Estimated by a model fitted to DFT

ML-predicted r²SCAN+rVV10 run on RbI(110) covered by HgPo(110) (remark: this method failed a lab check: work of separation) finished: work of separation = 0.28 J/m²
ML-predicted r²SCAN+rVV10 run on Cu₃TaS₄(110) covered by tetragonal YSi₂(001) (remark: this method failed a lab check: work of separation) finished: work of separation = 0.94 J/m²
ML-predicted r²SCAN+rVV10 run on R-3m Pt2Te3(0001) on R-3m CuAlO2(01-12) (remark: this method failed a lab check: work of separation) finished: work of separation = 0.4 J/m²
ML-predicted r²SCAN+rVV10 run on Cs(111) covered by TiAl(001) finished: work of separation = 0.72 J/m²